These calculated values have been blurred a little, so none is exact

Calculations on Cr_{i} diffusion in 3C-SiC (q=+1, unpaired electrons: 5) with approximate HSE06 hybrid DFT yield an energy barrier for three-dimensional migration of 3.11 eV.